ML estimates for known or invented materials

[ML-r2SCAN] Sc5Nb2Os2 [C2/m]: ε″ (interband, 1.5 eV) = 25.8
[ML-r2SCAN] BaCu3O4 (111) surface [Cmmm]: estimated surface band gap = 0.40 eV